Approximate values: calculated results with some random noise added.

Our approximate DFT-r2SCAN estimate of the (+3/-1) CTL above the VBM for Nb at the Zr position adjacent to C at the O position in m-ZrO₂ is about 1.93 eV.
The approximate DFT-HSE06 value of the (+1/0) CTL above the VBM for the H interstitial in 2H-WSe₂ is 1.35 eV.
The approximate DFT-HSE06 result for the (-3/-4) CTL above the VBM of Li on Zn's site next to a vacancy of Ga in InGaZnO4 (P2/m, an ordered alloy) (remark: Li_Zn–v_Ga(-3) can rearrange into a lower defect; Li_Zn–v_Ga(-4) can rearrange into a lower defect; Li_Zn–v_Ga(-4) may not be converged; Li_Zn–v_Ga can rearrange into a lower defect) is about 2.46 eV.
The predicted (0/-2) CTL above the VBM for Y at the Ca position adjacent to O at the F position in alpha-CaF₂ (remark: the host may rearrange around O_F–Y_Ca(-2)), using approximate PBE0, is about 9.41 eV.
The (+1/0) CTL above the VBM that approximate DFT-HSE06 assigns to Si at the Al position adjacent to Ca at the Al position in AlN is 0.74 eV.
Estimated (0/-1) CTL above the VBM for C on Si's site next to a vacancy of Si in 4H-SiC (P63mc) (remark: C_Si–v_Si can rearrange into a lower defect) (approximate DFT-r2SCAN): 0.93 eV.
According to approximate DFT-r2SCAN, the (-1/-2) CTL above the VBM for a vacant N site adjacent to C at the Si position in β-Si₃N₄ (remark: C_Si–v_N can rearrange into a lower defect) equals 3.01 eV.
What does approximate DFT-HSE06 give for the (+1/-1) CTL above the VBM of Cd at the In position adjacent to Cd at the In position in InP (remark: the host may rearrange around Cd_In–Cd_In(+1))? about 0.25 eV.
We consider the H interstitial adjacent to W at the Hf position in ordered Hf₀.₅Zr₀.₅O₂ (Pc, ordered alloy), for which the approximate DFT-HSE06 (+1/0) CTL above the VBM is 4.1 eV.
When La on Hf's site next to Si on Hf's site in HfSiO4 (I41/amd) (remark: the host may rearrange around La_Hf–Si_Hf(+1)) is treated with approximate PBE0, the (+1/0) CTL above the VBM is about 1.09 eV.
With approximate DFT-HSE06, the (+1/0) CTL above the VBM for the H interstitial adjacent to In at the Hf position in monoclinic HfO₂ (P2₁/c) is about 1.06 eV.
Result for Zr at the Si position adjacent to Sn at the Si position in alpha-quartz SiO₂, approximate DFT-HSE06 level, (+1/0) CTL above the VBM: about 0.4 eV.
